Tl<sub>6</sub>FBr<sub>5</sub> in C2/m, No. 12 was studied in ML-r²SCAN + spin-orbit coupling, where its r2SCAN gap with the coupling equals 2.2 eV.
BiGaO3 in R-3 was studied in ML-r²SCAN + spin-orbit coupling, where its r2SCAN gap with the coupling equals 3.2 eV.